# Neural-network predictions for materials that may not exist (not first-principles results)

[ML-r²SCAN+rVV10] Nb(110) on Ta2O5(100) (B-type pentoxide structure) (remark: this method failed a lab check): wetting angle = 92 °
[ML-r2SCAN] Ga3Bi8B21Se48 (P1): predicted derivative of the band gap with respect to ln V = 0.63 eV
[ML-r²SCAN+rVV10] TiCu2Te6Pd9Se9 (C2/m): imaginary part of the dielectric constant due to interband transitions at 3 eV = 9.6
[ML-r2SCAN] La3Cu3In8 (C2/m): imaginary part of the dielectric constant due to interband transitions at 5 eV = 6.89
[ML-r²SCAN+rVV10] KCd2Cl5 (Ama2): electron mass parallel to the c-axis = 0.47 m0
[ML-r²SCAN + SOC] Ba2Mg3Sc3BiSe8 (P2/m): spin-splitting parameter α of the valence band = 0.0000 eV Å
[ML-r2SCAN] Ta4Ti4Si2Sb4Pd (P-3m1): daylight transmittance of a 10 nm film = 24.5 %
[ML-r2SCAN] La2Pd2Ga (Immm): ρ = 8.11 g/cm3